Machine-learning estimates, not calculations

Formula  Case  Method  Remark  Transition level below conduction band (+3/+1) [eV]
wurtzite ZnO  single Te atom replacing O as a nearest neighbour of Na on the Zn sublattice  surrogate HSE06  shallow levels aren't counted  1.92